Machine-learning estimates, not calculations

When hafnium(10-11)/zinc tin antimonide (100) is calculated with surrogate r²SCAN+rVV10 (remark: this method failed a lab check: work of separation), the work of separation (WoS) is 2.28 J/m2.